Values estimated by a neural network for real and hypothetical materials (not calculations):

Calculations on HfIr3(111) on top of WC(10-10), coincidence cell 4 with ML-r²SCAN+rVV10 yield a contact potential of -0.54 eV.
Calculations on Y2C(10-14) on top of bcc W(110) with ML-r²SCAN+rVV10 yield a contact potential of -2.11 eV.
Calculations on YGa2(10-11) on top of MgPd(111) with ML-r²SCAN+rVV10 yield a contact potential of -0.26 eV.
Calculations on ZrTe2(0001) on top of bcc W(110), coincidence cell 3 with ML-r²SCAN+rVV10 yield a contact potential of 0.03 eV.
Calculations on R-3m PtCoO2(01-12) on P63/mmc Hf(10-10) with ML-r²SCAN+rVV10 yield a contact potential of 1.11 eV.
With ML-r²SCAN+rVV10, we obtain for Co2FeAl(111) on top of MgPd(111) a contact potential of -0.31 eV.
With ML-r²SCAN+rVV10, we obtain for I41/amd Sn(100) on P42/mnm IrO2(101), fit 4 a contact potential of -1.31 eV.
With ML-r²SCAN+rVV10, we obtain for Hf(10-11) on top of TaP(101) a contact potential of -0.90 eV.